Neural-network predictions for possibly hypothetical materials

| Compound | Symmetry | Case | Method | Remark | Result |
|---|---|---|---|---|---|
| AlK$_{3}$O$_{8}$V$_{2}$ | P2$_{1}$/m, No. 11 | - | ML-r²SCAN | without LO-TO splitting | highest optical phonon frequency at Γ 990 cm⁻¹ |
| ordered Cs$_{0.25}$Rb$_{0.75}$Br | C2/c, No. 15 | - | ML-HSE06 | - | predicted band gap 5.48 eV |
| interface of Sr$_{x}$Pb$_{1-x}$HfO$_{3}$ (x = 0.5) with LaScO$_{3}$, pseudomorphic on SrTiO$_{3}$(001) | - | - | an ML model of a dielectric-dependent hybrid + spin-orbit coupling | this method failed a lab check | conduction band offset of LaScO$_{3}$ with respect to Sr$_{0.5}$Pb$_{0.5}$HfO$_{3}$ 1.52 eV |
| BC$_{2}$Ga$_{6}$Sc$_{5}$(11$\bar{2}$0) surface | P3, No. 143 | - | ML-r²SCAN | - | electron work function 3.75 eV |
| AsInSZn | R3m, No. 160 | - | ML-r²SCAN | - | optical permittivity ε$_{opt}$ 8.4 |
| amorphous Sr0.9Si0.1O1.1 on GaN | - | - | ML-r2SCAN with hybrid band edges | a learned potential made the glass; this method failed a lab check | conduction band offset of Sr$_{0.9}$Si$_{0.1}$O$_{1.1}$ with respect to GaN 1.38 eV |
| interface of In$_{0.6875}$Al$_{0.125}$Ga$_{0.1875}$As with InAs, pseudomorphic on InAs$_{0.5}$P$_{0.5}$(001) | - | - | ML-HSE06 + spin-orbit coupling | this method failed a lab check | conduction band offset of InAs with respect to In$_{0.6875}$Al$_{0.125}$Ga$_{0.1875}$As -0.20 eV |
| strontium hexafluorosilicate (SrSiF$_{6}$) | R$\bar{3}$m, No. 166 | - | ML-HSE06 | - | optical permittivity ε$_{opt}$ 2.11 |
| AlV$_{2}$Zr | Fm$\bar{3}$m, No. 225 | - | ML-r²SCAN | - | shear modulus G 58 GPa |
| RhSrTa$_{2}$ | Cmm2, No. 35 | - | ML-r²SCAN | - | bare plasma frequency ω$_{pl}$ 3.25 eV |
| Mo$_{5}$N$_{6}$ | P6$_{3}$/mcm, No. 193 | - | ML-HSE06 | - | predicted band gap 0.00 eV |
| Al$_{2}$Mg$_{5}$Sr | Immm, No. 71 | - | ML-r²SCAN | - | shear modulus G 25.5 GPa |
| Fe$_{10}$Ga$_{2}$Ge$_{2}$TaTi | Pmma, No. 51 | - | ML-r²SCAN | - | shear modulus G 74 GPa |
| amorphous Y37Hf36Al23Zr4 oxide | - | - | ML-r2SCAN+rVV10 | a learned potential made the glass | Young modulus 133 GPa |
| Ca5Mo2N7 | P-1 | (111) surface | ML-r²SCAN | - | VBM depth below vacuum 2.44 eV |
| KRbS2 | C2 | Eu on S's site | ML-HSE06 | further charges may be stable | trap level E$_{t}$ − E$_{v}$ (+/0) 1.58 eV |